Throughout this document, values are a machine-learned model's estimates of what the named functional would produce, not calculations or measurements. Some random noise has been added.

Using estimated r2SCAN, we find that the interfacial dopant segregation energy for one B atom in place of a host Si atom at the interface of amorphous Al2O3 on Si3Ge(001) (remark: an idealized interface; a learned potential made the glass) is -0.70 eV.
For reference, the estimated r2SCAN interfacial dopant segregation energy for the Mn interstitial at the boundary between SiGe(110) and a film of VNi2Ga (relaxed from COD 1522462) (remark: an idealized interface) is -2.08 eV.
In estimated r2SCAN, the dopant segregation energy associated with the Nb interstitial at the plane of contact between ZrVSi and Si(110) (remark: an idealized interface) is -2.1 eV.
Within estimated r2SCAN, the segregation energy (energy change on moving the dopant from inside the semiconductor to its most stable interface site) for a single Cr interstitial at the junction of amorphous Dy2O3 and SiGe(001) (remark: an idealized interface; a learned potential made the glass) comes to -2.50 eV.
If you need the minimum segregation energy (interface minus semiconductor interior, at the most favourable site) for Be on a host lattice site at the interface of Si(001) with an overlayer of amorphous Sn0.6Zn0.4O1.6 (remark: an idealized interface; a learned potential made the glass), estimated r2SCAN gives -1.5 eV.
The interfacial segregation energy that estimated r2SCAN assigns to an extra Cu atom between lattice sites at the Cd/Si(110) interface (remark: an idealized interface) is -1.1 eV.
Property: dopant segregation energy (best interface site relative to the semiconductor interior, negative if the interface is preferred); system: the Sc interstitial at an interface site in the Pt3In/Si(110) stack (remark: an idealized interface); estimated r2SCAN value: -2.3 eV.
With estimated r2SCAN, the bulk-to-interface segregation energy for Sb on a host lattice site in the interfacial region of PdSn/Si(111) (remark: an idealized interface) is about -1.24 eV.
Our estimated r2SCAN estimate of the interface segregation energy (lowest-energy interface site minus semiconductor bulk site) for interstitial Li at an interface site in the Tl/Si(001) stack (remark: an idealized interface) is -0.61 eV.
For an interstitial Na atom at the V3Ge/SiGe(110) interface (remark: an idealized interface), the estimated r2SCAN best-site segregation energy (interface minus semiconductor interior) is -0.39 eV.
Within estimated r2SCAN, the interfacial segregation energy for a single Ta interstitial at the interface of SiGe(001) with an overlayer of NiGe (MnP type) (remark: an idealized interface) comes to -2.1 eV.
Turning to an interface between Cd and SiGe(110) containing Zn substituting for Si (remark: an idealized interface), the estimated r2SCAN segregation energy per atom (most stable interface position minus a position inside the semiconductor) amounts to -1.2 eV.
In estimated r2SCAN, the interface segregation energy associated with the Mg-on-Ge substitution at the interface of Ru2Si on Ge(110) (remark: an idealized interface) is about -1.60 eV.
Question: For Zr at an interstitial site at the interface of Ge(111) with an overlayer of MoAl5 (remark: an idealized interface), what is the interface segregation energy (lowest-energy interface site minus semiconductor bulk site) in estimated r2SCAN? Answer: -2.7 eV.
The estimated r2SCAN data give the energy of segregation (dopant at the optimal interface site minus dopant in the semiconductor) for substitutional S on the Si site at the WGe2/Si(001) interface (remark: an idealized interface) as -2.40 eV.
